Learned estimates of DFT results for real and hypothetical materials.

[ML-r²SCAN] amorphous HfO2–largely disordered Ca3Ir interface (remark: a learned potential made the glass): unrelaxed work of separation = 3.21 J/m²
[ML-r2SCAN+rVV10] a-Ta-Mg-O-N (cation ratio Ta:Mg = 63:37, N/(N+O) = 0.05) (remark: a learned potential made the glass): formation energy = -2.96 eV/atom
[ML-r2SCAN with HSE06 band edges] CaB4O7 in Pmn21, Cl_O, in the growth regime where the defect forms most readily (remark: further charges may be stable): formation energy with Fermi level in mid gap = 3.71 eV
[ML-r²SCAN] YVGe in Cmcm: phonon-limited resistivity at 300 K = 55 μΩ cm
[an ML model of a dielectric-dependent hybrid + SOC] β-Al1.5In0.5O3/β-Al0.25In0.25Ga1.5O3 on β-Al0.25Ga1.75O3(010) (remark: this method failed a lab check): hole barrier from the first layer into the second = -0.25 eV
[ML-r²SCAN] La5CoAg2 in Pbam: plasma frequency = 2.19 eV
[ML-r2SCAN+rVV10] KYSe4 in P4/nbm, (21-1)-oriented surface: ionization energy = 4.32 eV
[ML-r2SCAN+U] Ag2PbO3 in P63cm: predicted band gap = 0.00 eV
[ML-HSE06] Tc2Se3S in P3m1, Se_i (remark: further charges may be stable): transition level above valence band (+1/0) = 0.25 eV
[ML-r²SCAN] Ba2LaAuO6 in Fm-3m: hole mass = 2.84 m_e
[ML-HSE06] Y3Mn3Sb3S14 in Pnma: predicted band gap = 0.95 eV
[ML-r2SCAN+rVV10] Tl(0001) on HfO2(101) (tetragonal zirconia structure) (remark: this method failed a lab check): work of separation = 0.46 J/m²
[ML-r2SCAN with HSE06's shift] a-TaLaTiOx (Ta:La:Ti = 47:40:13) (remark: a learned potential made the glass; this method failed a lab check): predicted Tauc gap = 4.71 eV
[ML-r²SCAN] Ga19Ge5 in P-3, (12-32)-oriented surface: surface energy = 0.51 J/m2
[ML-r2SCAN with HSE06 band edges] ZnHfN2 in Pna21, N_Hf, in the growth regime where the defect forms most readily (remark: further charges may be stable): formation energy with Fermi level in mid gap = 7.09 eV
[ML-HSE06] NiGeO2 in C2: predicted band gap = 2.40 eV
[ML-HSE06] a-Ge–Si (14 at.% Ge and 86 at.% Si) (remark: a learned potential made the glass): predicted gap without tail states = 2.03 eV
[ML-HSE06 + SOC] InP/MgS0.25Se0.5625Te0.1875 heterostructure on a (001) GaAs substrate (remark: this method failed a lab check): electron barrier from the first layer into the second = 0.63 eV
[ML-r²SCAN] K2Sc(HPO3)2Cl in P-3m1: predicted band gap = 5.33 eV
[ML-r²SCAN] Rh3Ag7 in C2/m: shear modulus = 43.3 GPa
[ML-r2SCAN with hybrid band edges] amorphous Hf0.9Si0.1O2 on GaN (remark: a learned potential made the glass; this method failed a lab check): electron barrier = 2.10 eV
[an ML model of the study of adsorption in HSE06+D4 (starting from r2SCAN's structures)] HfCo5Al4 in P4/mmm, (100)-oriented surface: adsorption energy of O by HSE06+D4 = -2.24 eV
[ML-r²SCAN] ThAs2 in P4/nmm: predicted band gap = 0.00 eV
[ML-r2SCAN+rVV10] C7H5N4Tl in C2/c: mean electron mass = 3.6 m_e
[ML-r2SCAN+rVV10 with HSE06 band edges] P63/m Nb3Te4(11-20)/P63/mmc BN(0001) Schottky contact, lattice match 2 (remark: this method failed a lab check): electron barrier = 3.25 eV
[ML-r²SCAN] Ca4PN2 in Cmcm: shear modulus = 37.8 GPa
[ML-r²SCAN] molybdenum containing dissolved osmium at 850 kelvin: free energy of segregation to grain boundaries = -0.86 eV
[ML-r²SCAN] Ti2CoAuSn2 in Pm: hole mass = 1.88 m_e
[ML-r2SCAN+rVV10 with HSE06 band edges] Fm-3m YB12(111) on Cmce Ba5Sb4(201), fit 3 (remark: this method failed a lab check): electron barrier = 0.50 eV
[ML-r2SCAN+rVV10 with HSE06 band edges] TiN(100)/ML PtSe2 junction (remark: this method failed a lab check): electron barrier = 0.49 eV
[ML-r2SCAN+rVV10 with HSE06 band edges] Pm-3m Ti3AlN(111)/P-3m1 MgCl2(0001) Schottky contact (remark: this method failed a lab check): electron barrier = 1.86 eV
[ML-HSE06 + SOC] In0.5625Al0.1875Ga0.25As/In0.875Ga0.125As0.6875P0.3125 heterostructure on a (001) InP substrate (remark: this method failed a lab check): electron barrier from the first layer into the second = -0.17 eV